Neural-network predictions for real and hypothetical materials.

Ac2NTe (P4/nmm), (103) surface / ML-GGA-PBEsol / workfunction: 2.6 eV
NbP(001)/rhombohedral CuAlO₂(01-12) / ML-r²SCAN+rVV10 with HSE06 band edges (remark: this method failed a lab check) / electron barrier height: 1.5 eV